Formula, Theory, Remark, Formation energy [eV/atom]
amorphous Si56Al23B21 oxynitride with 19% N, ML-r2SCAN+rVV10, a learned potential made the glass, -2.50